Compound	Space group	Method	Cohesive energy of the solid [eV/atom]
CaCdGe6W2N12	C2/c	ML-r2SCAN+rVV10	5.1